Machine-learning estimates, not calculations

estimated r2SCAN+rVV10 run on hexagonal Ru(0001) grown on monoclinic Pd5B2(201) finished: work of separation per unit area = 3.82 J/m^2
estimated r2SCAN+rVV10 run on Fe(110) on Mo2C(101) (ζ-Fe2N structure) (remark: this method has passed no lab check, and failed one on pairs that react) finished: interface separation energy = 4.35 J/m^2
estimated r2SCAN+rVV10 run on orthorhombic Ni2Ge(101) grown on orthorhombic Ga(100) finished: work of separation per unit area = 2.48 J/m^2
estimated r2SCAN+rVV10 run on Fm-3m Na2S(111) on P-3m1 BaMg2As2(0001) finished: work of separation per unit area = 0.98 J/m^2
estimated r2SCAN+rVV10 run on trigonal SiTe2(0001) grown on orthorhombic SrY2O4(100) (remark: this method failed a lab check: work of separation) finished: work of separation per unit area = 0.44 J/m^2
estimated r2SCAN+rVV10 run on P63/mmc V2AlC(0001) on Pm-3m ZrRh3(111) finished: work of separation per unit area = 5.91 J/m^2
estimated r2SCAN+rVV10 run on cubic CdTe(100) grown on cubic Na2Se(110) finished: work of separation per unit area = 0.46 J/m^2
estimated r2SCAN+rVV10 run on P63/mmc Ti3Al(0001) on P-3m1 CaI2(0001) (remark: this method failed a lab check: work of separation) finished: work of separation per unit area = 0.29 J/m^2
estimated r2SCAN+rVV10 run on orthorhombic W2C(010) grown on hexagonal Nb2AlC(0001) finished: work of separation per unit area = 5.51 J/m^2
estimated r2SCAN+rVV10 run on cubic HoN(100) grown on trigonal La2O2S(0001) finished: work of separation per unit area = 1.01 J/m^2
estimated r2SCAN+rVV10 run on cubic ErMg(110) grown on orthorhombic Ta5B6(010) finished: work of separation per unit area = 3.75 J/m^2
estimated r2SCAN+rVV10 run on Tl(0001) in contact with orthorhombic perovskite-type CaTiO3(001) (remark: this method failed a lab check: a work of adhesion's change between two substrates) finished: interface separation energy = 0.45 J/m^2
estimated r2SCAN+rVV10 run on hexagonal LaZn5(10-10) grown on rhombohedral Sb(01-15) finished: work of separation per unit area = 1.61 J/m^2
estimated r2SCAN+rVV10 run on orthorhombic Rb2P3(111) grown on tetragonal Ba2ZrO4(001) finished: work of separation per unit area = 0.38 J/m^2
estimated r2SCAN+rVV10 run on P63/mmc Cr2AlC(0001) on Fm-3m Th(100) finished: work of separation per unit area = 3.39 J/m^2
estimated r2SCAN+rVV10 run on Fm-3m La(100) on Fm-3m Ni(111) finished: work of separation per unit area = 3.7 J/m^2